## orthorhombic TeO2(OH)2 in Cmce, (111) surface plane
ML-r2SCAN+rVV10 results
surface energy per unit area: 0.60 J/m²

## orthorhombic PtSi23O48 in Cmmm, (010) surface plane
ML-r2SCAN results
ionization potential (IP): 7.18 eV